Machine-learning estimates, not calculations

crystal  theory  remark  work of separation W_sep [J/m2]
LaRh2 (111)/AlN (0001)B stack  ML-predicted r2SCAN+rVV10  this method failed a lab check: work of separation  2.64